Surrogate-model predictions

tetragonal BaMoO4(112) on top of orthorhombic Ba2ZnBi2(110) | ML-predicted r2SCAN+rVV10 | ideal work of separation (W_sep): 0.43 J/m²